ML-r2SCAN on a learned potential's paths predicts that vacancy-mediated nitrogen self-diffusion in TaN (space group P6̄m2) (path: the easiest) has an E_mig of 4.3 eV.

ML-r2SCAN predicts that Sr₂LaSbO₆ (space group Fm3̄m) has a r2SCAN electronic dielectric constant of 3.8.